## Hf6Mn20Ni8Se3N16 (Pmmm)
ML-r2SCAN results
resistivity at 300 K: 83 μΩ cm

## Mg3InN3 (R-3m), (0001) surface
ML-r2SCAN results
ionization potential: 4.10 eV

## Ni3Ba7 (100) surface (C2/m, monoclinic)
ML-r2SCAN results
work function: 2.35 eV

## PbSnO3/CaTiO3 heterojunction, strained to SrTiO3 (001)
an ML model of a dielectric-dependent hybrid with spin–orbit coupling results
remark: this method failed a lab check
hole barrier from the first layer into the second: 0.57 eV